Learned estimates of DFT results for known or invented materials (not simulated directly).

amorphous Ge-As-Se-Te (24 at.% As, 24 at.% Se and 15 at.% Te, balance Ge) / an ML model of a learned potential / ρ 4.83 g/cm3
amorphous silicon lanthanum tantalum titanium oxide (La/(Si+La+Ta+Ti) = 0.15, Ta/(Si+La+Ta+Ti) = 0.14, Ti/(Si+La+Ta+Ti) = 0.06) / an ML model of a learned potential / ρ 3.60 g/cm3
amorphous silicon tantalum yttrium titanium oxide (Ta/(Si+Ta+Y+Ti) = 0.25, Y/(Si+Ta+Y+Ti) = 0.16, Ti/(Si+Ta+Y+Ti) = 0.15) / an ML model of a learned potential / ρ 4.24 g/cm3
amorphous S-As (33 at.% As, balance S) / an ML model of a learned potential / ρ 2.79 g/cm3